Machine-learning estimates, not calculations

We ran surrogate r²SCAN+rVV10 on Fm-3m KCl(100) on F-43m ScPdSb(100) and found that its work per unit area to separate the interface into two free surfaces is 0.63 J/m^2.
When S-terminated Ti$_{2}$SC(0001) with a Pb(111) overlayer is calculated with surrogate r²SCAN+rVV10 (remark: this method has passed no lab check, and failed one on pairs that react), the reversible work per unit area to separate the interface into two free surfaces is 0.93 J/m^2.
When LaAlO$_{3}$(10−10) with a Hf(0001) overlayer is calculated with surrogate r²SCAN+rVV10 (remark: this method failed a lab check: a work of adhesion's change between two substrates), the reversible work per unit area to separate the interface into two free surfaces is 2.38 J/m^2.
We ran surrogate r²SCAN+rVV10 on AlP(110) (F-43m)/Li$_{2}$Te(110) (Fm-3m) and found that its work per unit area to separate the interface into two free surfaces is 0.5 J/m^2.